- Ta2WAu (Cmme): ML-r2SCAN heat of formation -0.08 eV/atom
- SrB4O7 (Cmcm), at 300 K: ML-r2SCAN+U isotope-pure lattice thermal conductivity (LTC) 16.8 W/m·K
- TiB on 4H-SiC(0001): ML-r2SCAN with HSE06 band edges (remark: this method failed a lab check) n-type Schottky barrier height 1.00 eV
- amorphous SiO2/HfO2 with an oxide layer of 75% U and 25% Ti: ML-r2SCAN (remark: a learned potential made the glass; this method failed a lab check; the HfO2 is largely crystalline) Vth change -0.231 V
- Sn2GaPd9 (Amm2): ML-r2SCAN heat of formation -0.47 eV/atom
- P2_1/c BaO2H2(10-1) with a 6H SiC(0001)B overlayer: ML-r2SCAN+rVV10 (remark: this method failed a lab check) work of separation per unit area 2.00 J/m^2
- P-3m1 CaMg2N2(0001) on P42/mnm GeO2(110): ML-r2SCAN+rVV10 (remark: this method failed a lab check) work of separation per unit area 1.15 J/m^2
- Ni3Ti on an amorphous HfO2 substrate: ML-r2SCAN (remark: a learned potential made the glass; this method failed a lab check) effective work function (EWF) 4.06 eV